## a-(La₂O₃)₀.₃₆₁(Nb₂O₅)₀.₃₁₉(SiO₂)₀.₃₁₉
ML-r2SCAN+rVV10 results
remark: a learned potential made the glass
dens.: 5.1 g/cm3